Estimates for ideal, clean interfaces

ML-r2SCAN+rVV10 gives P-421m BaTe3(101) on Fddd RuAl2(001) a work per unit area to separate the interface into two free surfaces of 1.35 J m-2.